Properties predicted by machine learning for possibly hypothetical materials (not calculations):

the Ge1−xSnx (x = 0.125)/Si1−xGex (x = 0.21875) heterojunction on Ge0.875Sn0.125(001) was studied in ML-HSE06 with spin–orbit coupling (remark: this method failed a lab check), where its valence band step from Si0.78125Ge0.21875 to Ge0.875Sn0.125 equals 0.40 eV.

Within ML-DFT (r2SCAN), Na2SbF5 in P212121 is found to have an electron band mass of 2.12 m0.

Within ML-hybrid DFT (HSE06), the (10-12) surface of MnNiAgF6 in P-31c (from the bulk band edges) is found to have an E_vac − E_VBM of 7.47 eV.

Mg8Hg3GeS12 in P1 was studied in ML-DFT (r2SCAN), where its electron band mass equals 0.39 m0.